Please note that all values here are machine-learned estimates of the indicated method's results, not actual calculations or measurements. Some random noise has been added.

In surrogate HSE06, the pairwise binding energy associated with a pair of adjacent defects in BN (P63/mmc) comprising Li on the B sublattice and the Be_B substitutional defect (remark: all defects neutral) is 0.6 eV.
The neutral binding energy (referenced to the two isolated neutral defects, positive if pairing is favoured) obtained with surrogate HSE06 for C occupying one O site in the first coordination shell of P occupying one O site in hexagonal La2O3 is 1.8 eV.
The surrogate HSE06 prediction for the pairwise binding energy of the Pt interstitial with substitutional Bi on the Se site as its nearest neighbour in ZnSe (F-43m) (remark: all defects neutral) is 2.06 eV.
When 4H-SiC containing substitutional In on the Si site and an extra Sc atom between lattice sites as nearest neighbours is treated with surrogate HSE06, the binding energy (separated minus paired, all defects neutral) is 3.0 eV.
If you need the defect-defect binding energy for a pair of adjacent defects in CaF2 comprising the S-on-F substitution and Al substituting for Ca (remark: all defects neutral), surrogate HSE06 gives 5.97 eV.
Result for one Sb atom in place of a host N atom in the first coordination shell of one C atom in an interstitial position in GaN, surrogate HSE06 level, neutral complex binding energy: 0.6 eV.
The table lists the surrogate HSE06 defect-pair binding energy (all species neutral, positive for attraction) for the Sr_Ti substitutional defect and an empty O lattice site in adjacent positions in the anatase TiO2 lattice as about 5.0 eV.
Checked the surrogate HSE06 pair dissociation energy (energy needed to split the neutral pair into isolated neutral defects) for the 1NN complex of Mn at an interstitial site with a single Hf interstitial in InGaZnO4 (P2/m) and got -0.09 eV.
Applied to a pair of adjacent defects in Ga2O3 comprising a single In atom replacing Ga and one P atom in place of a host O atom, surrogate HSE06 gives the pair stabilization energy (energy saved by combining two neutral defects into a neutral complex) as -0.4 eV.
